Output of a DFT surrogate for possibly hypothetical materials (not first-principles results):

formula, space group, case, theory, remark, result
GeIr2Pd2RuO14, C2/c, -, ML-r2SCAN, -, bulk modulus 153 GPa
Na3TlAs2, I41/a, -, ML-r2SCAN+rVV10, -, estimated band gap 0.42 eV
β-Al0.5Ga1.5O3/β-Al0.75In0.5Ga0.75O3 on β-Al0.25In0.25Ga1.5O3(−201), -, -, an ML model of a dielectric-dependent hybrid+SOC, this method failed a lab check, hole barrier from the first layer into the second -0.23 eV
HgCdS2, Cm, -, ML-r2SCAN, -, hole mass 0.76 m_e
CoTiO3, R3c, -, ML-r2SCAN, -, mean electron effective mass 5.1 electron masses
La3Cu7Ag6N4F16, Cmcm, -, ML-r2SCAN, -, estimated band gap 0.04 eV
"junction between CdTe and Hg0.375Cd0.625S0.3125Te0.6875, (001) orientation, at the in-plane lattice constant of Zn0.0625Cd0.9375Te", -, -, ML-HSE06+SOC, this method failed a lab check, electron barrier from the first layer into the second -0.71 eV
Bi3InSn2Se8, C2/m, Pm_{Sn} center, ML-r2SCAN+rVV10 with HSE06 band edges, further charges may be stable; 4f levels left out, transition level above valence band (+1/0) 0.63 eV
Mg2Al2S5, C2, -, ML-r2SCAN, -, bulk modulus 42.1 GPa
"junction between ZnCdTe (6.25% Zn) and Hg0.3125Cd0.6875S0.0625Te0.9375, (001) orientation, at the in-plane lattice constant of CdTe", -, -, ML-HSE06+SOC, this method failed a lab check, electron barrier from the first layer into the second -0.49 eV
Ti15SbS32, R-3m, -, ML-r2SCAN, -, formation energy -1.43 eV per atom
La3CuSn3, C2/m, (11-1) surface, ML-RPBE, -, adsorption energy of CH3 by RPBE 0.56 eV
KZr28Se30, P-6, -, ML-r2SCAN, -, estimated band gap 0.00 eV
CaZn2O3, Pmn2_1, -, ML-PBEsol+U, -, static dielectric constant 9.6
Fm-3m NaI (110)/P-3m1 Ge2Sb2Te5 (0001), -, -, ML-r2SCAN+rVV10 with HSE06 band edges, -, valence offset (film less substrate) -1.46 eV
"junction between Sr0.5Pb0.5ZrO3 and SrTiO3, (001) orientation, at the in-plane lattice constant of LaInO3", -, -, an ML model of a dielectric-dependent hybrid+SOC, this method failed a lab check, hole barrier from the first layer into the second 0.35 eV
Lu3Y13O24, C2, (102) surface, ML-r2SCAN+rVV10, -, surface energy 1.37 J/m²
Sc2CrCoPdPt5, P4/mmm, (111) surface, ML-r2SCAN, -, work function 4.34 eV
"junction between β-(Al0.125Ga0.875)2O3 and β-Al0.5In0.5GaO3, (010) orientation, at the in-plane lattice constant of β-Ga2O3", -, -, an ML model of a dielectric-dependent hybrid+SOC, this method failed a lab check, electron barrier from the first layer into the second -0.36 eV
Ru (11-20)/ML PbI2 contact, -, -, ML-r2SCAN+rVV10, -, unrelaxed work of separation 1.76 J/m²
CdP2, P4_32_12, "vacancy-mediated cadmium self-diffusion, ion charge: 2, path: the easiest", ML-HSE06 on a learned potential's paths, -, migration barrier 0.77 eV
K2LiIrF6, I-42m, -, ML-HSE06, -, estimated band gap 4.66 eV
InZrVO6, P-31c, -, ML-HSE06, -, estimated band gap 3.00 eV
"junction between AlAsSb (25% Sb) and In0.625Al0.375As0.125P0.875, (001) orientation, at the in-plane lattice constant of GaAs", -, -, ML-HSE06+SOC, this method failed a lab check, electron barrier from the first layer into the second 0.20 eV